Estimates, from a fitted model

Columns: ML-estimated band gap energy [eV]; ML-estimated melting point [K]; ML-estimated high-frequency dielectric constant
AgSmGeS4 = 2.55 1223 6.5
F2 = 6.13 78.0 2.24
Ca0.98Cd0.02Ta4O11 = 4.52 1957 4.43
Cd2SiS5 = 3.00 1235 5.3
Ta3CsS12Se2 = 1.60 1024 6.0
Co3Fe4CeO12 = 1.33 1655 6.7
Cu3Gd2RbS5 = 2.06 1425 6.9
V9Te8Os3S3 = 0.19 1438 15.5